Estimates, from a fitted model

Columns: ML-estimated band gap energy [electronvolts]; ML-estimated melting point [K]
Ti$_{0.9}$Co$_{0.1}$O$_2$ | 2.85 1823
Co$_2$TiSiO$_7$ | 2.07 1710
NaVSi$_2$O$_7$ | 3.08 1259
KCl$_{0.11}$Br$_{0.89}$ | 7.11 966
Na$_3$CrClO$_4$ | 3.01 941
Tl0.06K2.94Cr2P3S12 | 1.53 986
Na$_2$Zn$_3$Se$_4$ | 2.84 1253
CsZr$_{0.84}$W$_{1.16}$O$_6$ | 3.69 1699
Br2Fe2O4.95S0.05Sr3 | 2.09 1527
Eu(FeSe$_2$)$_2$ | 0.44 1238
KInO$_2$ | 3.81 1837
NaMgP | 1.88 1365
AgSc(SeO$_3$)$_2$ | 4.13 1024
Na$_6$Tl$_6$Zn$_3$Ge$_5$S$_{19}$ | 2.64 892
Cd$_{0.9432}$Hg$_{0.0568}$Te | 1.26 1256
Cd$_{0.75}$Zn$_{0.25}$Cr$_2$O$_4$ | 2.67 2181
Se$_2$Tl$_{0.9}$Cu$_{0.1}$Yb | 1.08 1331
BaBi$_4$PdSe$_2$O$_{12}$ | 2.10 1105
Na$_3$Sr$_2$BiO$_6$ | 2.73 1593
Sr$_3$FeO$_4$ (C2/c, monoclinic) | 1.93 1869
SrGdAgTe$_3$ | 1.46 1413
CaCu$_3$O$_4$ | 1.03 1429
CsFe$_{8.85}$In$_{0.15}$Mg$_4$Se$_{18}$ | 0.51 1133
BaNbO$_2$P | 1.02 1845